Q: What does ML-DFT-r2SCAN give for a CdRb2O2(010) slab in P2/c?
A: The valence band maximum below the vacuum level is 2.93 eV.

Task: estimate the ML-r2SCAN+rVV10 result for a CdMgTeS(11-20) slab in R3m.
Answer: valence band maximum below the vacuum level 5.51 eV